# Values estimated by a neural network for known or invented materials (not first-principles results)

Mn3CoGeO7 in Fmmm; ML-r2SCAN+U; hole effective mass m_p*: 2.77 m_0
amorphous Al84Hf13Sr3 oxynitride with 7% N; ML-r2SCAN+rVV10 (remark: a learned potential made the glass); ρ: 4.29 g/cm³
Al10FeCu6Ru(2 0 1) surface in P4/mbm; ML-RPBE; ΔE_CO* (RPBE): -1.32 eV
ScIr5As in P4/mmm; ML-HSE06; estimated VBM–CBM gap: 0.00 eV
CdInTe2 in R-3m; ML-r²SCAN; estimated VBM–CBM gap: 0.00 eV
amorphous Sb68As9Te23; ML-r2SCAN+rVV10 (remark: a learned potential made the glass); energy of formation: 0.09 eV/atom
LiInSn2P4(1 1 0) surface in I-4; an ML model of the study of adsorption in HSE06+D4 (starting from r2SCAN's structures); adsorption energy of hydrogen from HSE06 with the D4 dispersion correction: -0.58 eV
AlN (10-10) contacted by TiH2; ML-r2SCAN with HSE06 band edges (remark: this method failed a lab check); n-type Schottky barrier: 2.35 eV